Estimates, from a fitted model

ML-estimated out-of-plane lattice constant [Å]:
AsGeK (P63mc, #186) is 10.80
Ti0.18W0.82B2 (P6/mmm, #191) is 5.81
Ce2I3N (I41/a, #88) is 9.85
BaCo0.8Ni0.2S2 (P4/nmm, #129) is 9.17
BrCe2I2 (R-3m, #166) is 19.53
CoP2Tm (P4/nmm, #129) is 9.25
SrGa2Bi2 (I4/mmm) is 16.12
Ti0.908Nb0.2Al0.7582Au0.1338 (P4/mmm) is 10.51